Estimated by a model fitted to DFT

With estimated r2SCAN+rVV10, we obtain for P-6m2 MoP(10-11) on I4/mmm Na2HgO2(001) (remark: this method failed a lab check: work of separation) a work of separation of 1.42 J m-2.
Calculations on Cu3Au(111) deposited on Hf-terminated HfB2(0001) (aluminium diboride type) with estimated r2SCAN+rVV10 (remark: this method has passed no lab check, and failed one on pairs that react) yield a work of separation of 4.21 J m-2.
Calculations on body-centered cubic Nb(111) on cubic InSb(111)A with estimated r2SCAN+rVV10 (remark: this method failed a lab check: work of separation) yield a work of separation of 2.72 J m-2.
Calculations on face-centered cubic Au(100) on tetragonal Ba2ZrO4(110) with estimated r2SCAN+rVV10 (remark: this method failed a lab check: work of separation) yield a work of separation of 0.94 J m-2.
Calculations on cubic HfRu(100) on face-centered cubic Rh(110) with estimated r2SCAN+rVV10 yield a work of separation of 5.83 J m-2.
With estimated r2SCAN+rVV10, we obtain for P63/mmc VP(10-10) on F-43m ScPtSb(100) (remark: this method failed a lab check: work of separation) a work of separation of 2.13 J m-2.
Calculations on Pm-3m Sc3InN(110) on Fm-3m PbSe(110) with estimated r2SCAN+rVV10 (remark: this method failed a lab check: work of separation) yield a work of separation of 2.09 J m-2.
Calculations on cubic Bi4Si3O12(100) on cubic PbTe(100) with estimated r2SCAN+rVV10 yield a work of separation of 0.36 J m-2.
With estimated r2SCAN+rVV10, we obtain for MgCu2-type YPt2(110) on tetragonal BaSrTi2O6(100) [perovskite (110)] (remark: this method failed a lab check: work of separation) a work of separation of 1.93 J m-2.
With estimated r2SCAN+rVV10, we obtain for orthorhombic CuTe(001) on rhombohedral RbTmS2(10-14) (remark: this method failed a lab check: work of separation) a work of separation of 0.3 J m-2.
With estimated r2SCAN+rVV10, we obtain for cubic YMg(100) on hexagonal TaSi2(10-11) a work of separation of 3.17 J m-2.
Calculations on orthorhombic Ru2Si(001) on orthorhombic CaNb2O4(010) with estimated r2SCAN+rVV10 (remark: this method failed a lab check: work of separation) yield a work of separation of 1.43 J m-2.
Calculations on body-centered cubic V(100) on B2 YbIn(110) with estimated r2SCAN+rVV10 yield a work of separation of 2.5 J m-2.
Calculations on Ga(010) on IrO2(100) (rutile structure) with estimated r2SCAN+rVV10 (remark: this method has passed no lab check, and failed one on pairs that react) yield a work of separation of 3.31 J m-2.
Calculations on tetragonal FePt(100) on cubic GaP(100) with estimated r2SCAN+rVV10 (remark: this method failed a lab check: work of separation) yield a work of separation of 2.71 J m-2.
With estimated r2SCAN+rVV10, we obtain for cubic Pd3Sn(100) on orthorhombic GeSe(100) (remark: this method failed a lab check: work of separation) a work of separation of 1.92 J m-2.